Cu2CdSiSe4 (space group Pmn21), As on Cd's site, in the growth that favours it most; ML-r²SCAN with HSE06 band edges (remark: further charges may be stable); E_form (EF at midgap) 1.39 eV
rhombohedral aluminum monosulfide (space group #160), interstitial Ag (Ag(i)); an ML model of the study of a defect (r²SCAN+rVV10, against HSE06's band edges) (remark: further charges may be stable); defect formation energy E_f (EF at midgap, most favorable chemical potentials) 1.07 eV
Ba2CaAl2As4 (space group C2/m), Mg on Ca's site, in the growth that favours it most; ML-r²SCAN+rVV10 with HSE06 band edges (remark: further charges may be stable); E_form (EF at midgap) 0.33 eV
orthorhombic Ag2GeS3 (space group #36), Cl at the S position (Cl(S)), in the growth regime where the defect forms most readily; ML-r²SCAN with HSE06 band edges (remark: further charges may be stable); E_form (EF at midgap) 0.68 eV
tetragonal AgAlSnTe4 (space group #82), Co at the Ag position (Co(Ag)), in the growth regime where the defect forms most readily; ML-r²SCAN+rVV10 with HSE06 band edges (remark: further charges may be stable); E_form (EF at midgap) 0.78 eV
triclinic PoTi3O8 (space group #1), vanadium at the Ti position; an ML model of the study of a defect (r²SCAN, against HSE06's band edges) (remark: further charges may be stable); defect formation energy E_f (EF at midgap, most favorable chemical potentials) 0.04 eV
In3Ga5O12 (space group Ia-3d), interstitial H; an ML model of the study of a defect (r²SCAN, against HSE06's band edges) (remark: further charges may be stable); defect formation energy E_f (EF at midgap, most favorable chemical potentials) -0.35 eV
Tl2Ta3O6(TeO3)F3 (space group P213), Te vacancy, in the growth that favours it most; ML-r²SCAN with HSE06 band edges (remark: further charges may be stable); E_form (EF at midgap) 2.91 eV
cubic aluminum antimonide (space group #216), Mg at the Al position (Mg(Al)), in the growth regime where the defect forms most readily; ML-r²SCAN with HSE06 band edges (remark: further charges may be stable); E_form (EF at midgap) 0.17 eV
orthorhombic antimony triselenide (space group #62), Ge at the Se position (Ge(Se)), in the growth regime where the defect forms most readily; ML-r²SCAN+rVV10 with HSE06 band edges (remark: further charges may be stable); E_form (EF at midgap) 1.28 eV
monoclinic MgInGaTe4 (space group #3), Be at the Ga position (Be(Ga)), in the growth regime where the defect forms most readily; ML-r²SCAN+rVV10 with HSE06 band edges (remark: further charges may be stable); E_form (EF at midgap) 0.31 eV
rhombohedral K3CuTe2 (space group #167), Te vacancy (V(Te)), in the growth regime where the defect forms most readily; ML-r²SCAN+rVV10 with HSE06 band edges (remark: further charges may be stable); E_form (EF at midgap) 2.59 eV
Cu2SiS3 (space group Cmc21), Se on S's site, in the growth that favours it most; ML-r²SCAN+rVV10 with HSE06 band edges (remark: further charges may be stable); E_form (EF at midgap) 0.07 eV
K2Nb4O11 (space group R-3c), interstitial K, in the growth that favours it most; ML-r²SCAN with HSE06 band edges (remark: further charges may be stable); E_form (EF at midgap) 1.87 eV
orthorhombic SrVO2(SeO3)F (space group #61), Mo at the vanadium position (Mo(V)), in the growth regime where the defect forms most readily; ML-r²SCAN with HSE06 band edges (remark: further charges may be stable); E_form (EF at midgap) -0.29 eV
triclinic Cs2SnGeS4 (space group #2), Cs self-interstitial (Cs(i)), in the growth regime where the defect forms most readily; ML-r²SCAN+rVV10 with HSE06 band edges (remark: further charges may be stable); E_form (EF at midgap) 1.64 eV
monoclinic magnesium scandium sulfide (space group #12), vanadium at the Mg position, in the growth regime where the defect forms most readily; ML-r²SCAN with HSE06 band edges (remark: further charges may be stable); E_form (EF at midgap) 0.12 eV
rhombohedral BaAgTeF (space group #166), interstitial H (H(i)); an ML model of the study of a defect (r²SCAN+rVV10, against HSE06's band edges) (remark: further charges may be stable); defect formation energy E_f (EF at midgap, most favorable chemical potentials) 1.69 eV
tetragonal Ag2GaAlS4 (space group #82), F at the S position (F(S)), in the growth regime where the defect forms most readily; ML-r²SCAN with HSE06 band edges (remark: further charges may be stable); E_form (EF at midgap) 1.70 eV
ZrMoO5 (space group P21/c), interstitial Zn; an ML model of the study of a defect (r²SCAN, against HSE06's band edges) (remark: further charges may be stable); defect formation energy E_f (EF at midgap, most favorable chemical potentials) -0.69 eV
orthorhombic NiScAlO4 (space group #63), Te at the O position (Te(O)), in the growth regime where the defect forms most readily; ML-r²SCAN with HSE06 band edges (remark: further charges may be stable); E_form (EF at midgap) 4.51 eV
Hg3CdS4 (space group Pmn21), Y on Cd's site, in the growth that favours it most; ML-r²SCAN+rVV10 with HSE06 band edges (remark: further charges may be stable); E_form (EF at midgap) 0.20 eV
rhombohedral MgZnSe2 (space group #160), antisite Zn on the Se sublattice (Zn(Se)), in the growth regime where the defect forms most readily; ML-r²SCAN+rVV10 with HSE06 band edges (remark: further charges may be stable); E_form (EF at midgap) 2.56 eV
rhombohedral zinc metagermanate (space group #148), interstitial H (H(i)); an ML model of the study of a defect (r²SCAN, against HSE06's band edges, with one trapped carrier's self-interaction removed) (remark: further charges may be stable); defect formation energy E_f (EF at midgap, most favorable chemical potentials) 0.24 eV
orthorhombic CuInZrSe3 (space group #63), Sc at the Zr position (Sc(Zr)), in the growth regime where the defect forms most readily; ML-r²SCAN with HSE06 band edges (remark: further charges may be stable); E_form (EF at midgap) 0.12 eV
Ra5Si2N6 (space group P212121), K on Ra's site; an ML model of the study of a defect (r²SCAN, against HSE06's band edges, with one trapped carrier's self-interaction removed) (remark: further charges may be stable); defect formation energy E_f (EF at midgap, most favorable chemical potentials) 1.08 eV
orthorhombic Cu4MgO3 (space group #26), Mg self-interstitial (Mg(i)), in the growth regime where the defect forms most readily; ML-r²SCAN with HSE06 band edges (remark: further charges may be stable); E_form (EF at midgap) 3.69 eV
monoclinic Be2Sn2As3P (space group #5), Bi at the Sn position (Bi(Sn)), in the growth regime where the defect forms most readily; ML-r²SCAN with HSE06 band edges (remark: further charges may be stable); E_form (EF at midgap) 1.43 eV
CdGeAs2 (space group I-42d), Ca on Ge's site, in the growth that favours it most; ML-r²SCAN+rVV10 with HSE06 band edges (remark: further charges may be stable); E_form (EF at midgap) 2.43 eV
cubic Ga3AlP4 (space group #215), Ho at the Ga position (Ho(Ga)), in the growth regime where the defect forms most readily; ML-r²SCAN with HSE06 band edges (remark: further charges may be stable); E_form (EF at midgap) 2.37 eV
orthorhombic AgCaF3 (space group #62), F self-interstitial (F(i)), in the growth regime where the defect forms most readily; ML-r²SCAN with HSE06 band edges (remark: further charges may be stable); E_form (EF at midgap) -0.07 eV
cubic LiCaSb (space group #216), interstitial H (H(i)); an ML model of the study of a defect (r²SCAN+rVV10, against HSE06's band edges) (remark: further charges may be stable); defect formation energy E_f (EF at midgap, most favorable chemical potentials) 1.38 eV